Yes — the room-temperature ML-estimated enthalpy of formation of In2Sb0.05Bi0.95 is -0.07 eV/atom.
La2ZrSe5: ML-estimated band gap energy = 1.0 eV